These calculated values have been blurred a little, so none is exact.

Method: approximate r2SCAN; property: segregation energy (from the interior of Si); structure: thallium substituted for germanium or silicon at the interface of Ge grown on Si(110) (sheet concentration of 1.59×10¹⁴ atoms/cm²); value: about -0.29 eV.
Approximate HSE06 predicts the segregation energy (from the interior of Si) for Be_Ge or Be_Si at the Si0.75Ge0.25/Si(110) interface (sheet concentration of 1.19×10¹⁴ atoms/cm²) (remark: the alloy is an ordered stand-in) to be about -0.34 eV.
For the segregation energy (from the interior of Al0.5Ga0.5As) of a substitutional Mg impurity (Al or Ga site) at the Al0.5Ga0.5As/GaAs(001) interface (sheet concentration of 0.78×10¹⁴ atoms/cm²), approximate r2SCAN yields -0.06 eV.
If you need the segregation energy (from the interior of GaAs) for Se in place of As at the interface of AlAs on GaAs(001) (0.78×10¹⁴ per cm²), approximate r2SCAN gives -0.10 eV.
Entry for an interstitial O atom at the Si0.5Ge0.5-on-Si(111) interface (sheet concentration of 0.65×10¹⁴ atoms/cm²) (remark: the alloy is an ordered stand-in): approximate r2SCAN segregation energy (from the interior of Si) = -0.32 eV.
The segregation energy (from the interior of Al0.25Ga0.75As) that approximate HSE06 assigns to a substitutional Zn impurity (Al or Ga site) at the Al0.25Ga0.75As/GaAs(001) interface (sheet concentration of 1.56×10¹⁴ atoms/cm²) is about -0.13 eV.
The segregation energy (from the interior of Si0.5Ge0.5) that approximate r2SCAN assigns to Bi in place of Ge or Si at the interface of Si0.5Ge0.5 on Si(110) (1.19×10¹⁴ per cm²) (remark: the alloy is an ordered stand-in) is about 0.0 eV.
In the case of substitutional S on the N site at the AlN/GaN(0001) interface (sheet concentration of 2.85×10¹⁴ atoms/cm²), the segregation energy (from the interior of GaN) from approximate HSE06 is about 0.00 eV.
The short answer is that the approximate r2SCAN segregation energy (from the interior of Ge) for substitutional Al on Ge or Si sites at the Si0.5Ge0.5/Ge(001) interface (sheet concentration of 0.78×10¹⁴ atoms/cm²) (remark: the alloy is an ordered stand-in) is -0.01 eV.
Checked the approximate r2SCAN segregation energy (from the interior of In0.5Ga0.5As) for a substitutional Te impurity (As or P site) at the In0.5Ga0.5As/InP(001) interface (sheet concentration of 1.43×10¹⁴ atoms/cm²) and got about 0.1 eV.
When Mg in place of Ge or Si at the interface of Si on Si0.75Ge0.25(001) (0.83×10¹⁴ per cm²) (remark: the alloy is an ordered stand-in) is treated with approximate r2SCAN, the segregation energy (from the interior of Si) is about -0.26 eV.
